Estimated by a model fitted to DFT

[ML-HSE06] monoclinic HfO2 in P21/c, nearest-neighbor pair of a vacancy on the O site and substitutional Te on the O sublattice: association energy for Te_O(0) + v_O(+2) → Te_O–v_O(+2) = 1.82 eV